Machine-learning estimates, not calculations

Fm-3m PrH2(110) on I4/mmm HfH2(112) by ML-r2SCAN+rVV10 → work per unit area to separate the interface into two free surfaces 1.6 J m⁻²
film of cubic lanthanum(110) on ruthenium(0001) by ML-r2SCAN+rVV10 → work per unit area to separate the interface into two free surfaces 3.37 J m⁻²
film of calcium molybdate (112) on tellurium dioxide (110) by ML-r2SCAN+rVV10 → work per unit area to separate the interface into two free surfaces 0.66 J m⁻²
Re(0001) on PbWO4(101) (scheelite structure) by ML-r2SCAN+rVV10 (remark: this method failed a lab check: a work of adhesion's change between two substrates) → reversible work per unit area to separate the interface into two free surfaces 0.81 J m⁻²
F-43m GaAs(100) on Fd-3m ZnAl2O4(100) by ML-r2SCAN+rVV10 → work per unit area to separate the interface into two free surfaces 2.22 J m⁻²
Pm-3m SrTl(110) on Cmc21 BaMgF4(010) by ML-r2SCAN+rVV10 (remark: this method failed a lab check: work of separation) → work per unit area to separate the interface into two free surfaces 0.83 J m⁻²